| crystal | symmetry | theory | ionic part of the relative permittivity |
|---|---|---|---|
| Na₉TaMo₂O₆F₁₄ | #14 | ML-DFT (r2SCAN) | 4.20 |